Machine-learning estimates for known or invented materials (not calculations)

ML-r2SCAN+rVV10 run on amorphous Al84W16 oxide (remark: a learned potential made the glass) finished: density = 4.12 g cm⁻³
ML-r2SCAN+rVV10 run on Hf₈₅Sb₁₅ metallic glass (remark: a learned potential made the glass) finished: density = 13.00 g cm⁻³
ML-r2SCAN+rVV10 run on a-SnO₂-MgO-GeO₂ (molar ratio 41:33:26) (remark: a learned potential made the glass) finished: density = 5.18 g cm⁻³
ML-r2SCAN+rVV10 run on a-SiO₂-TiO₂ (39 mol% TiO₂, balance SiO₂) (remark: a learned potential made the glass) finished: density = 2.68 g cm⁻³